Within ML-r2SCAN meta-GGA, MgZrN2 (P63/mmc, #194) (remark: without LO-TO splitting) is found to have a top zone-centre optical mode of 681 cm-1. Ba9RaHf3Zr7O30 (P-1, #2) was studied in ML-r2SCAN meta-GGA (remark: without LO-TO splitting), where its top zone-centre optical mode equals 807 cm-1. SrAcAlO4 (Pmn21, #31) was studied in ML-r2SCAN meta-GGA (remark: without LO-TO splitting), where its top zone-centre optical mode equals 767 cm-1. MoO3 (P21/c) was studied in ML-r²SCAN+U (remark: without LO-TO splitting), where its top zone-centre optical mode equals 1041 cm-1. Within ML-r²SCAN0, CeY2TiF14 (P-4m2, #115) (remark: without LO-TO splitting) is found to have a top zone-centre optical mode of 654 cm-1. Within ML-HSE06 hybrid DFT, C8H24Cl2N2O (C2/c, #15) (remark: without LO-TO splitting) is found to have a top zone-centre optical mode of 3478 cm-1. MgP (P63/mmc, #194) was studied in ML-r2SCAN meta-GGA (remark: without LO-TO splitting), where its top zone-centre optical mode equals 425 cm-1. Sr4N2S (Pnma) was studied in ML-r2SCAN meta-GGA (remark: without LO-TO splitting), where its top zone-centre optical mode equals 454 cm-1.